Crystal  Symmetry  Functional  Remark  Result
HfAl₃–InGaP₂ (110) interface  -  ML-r²SCAN with HSE06 band edges  this method failed a lab check  electron barrier 0.72 eV
CdAg₂GeTe₄  I-4  ML-r²SCAN  -  estimated band gap 0.37 eV
In₀.₁₂₅Ga₀.₈₇₅As₀.₅₆₂₅P₀.₄₃₇₅/Si heterostructure (substrate: InP(001))  -  ML-HSE06 + SOC  this method failed a lab check  electron barrier from the first layer into the second -0.51 eV
Tl4Si17C21  R-3c  ML-HSE  -  estimated band gap 1.47 eV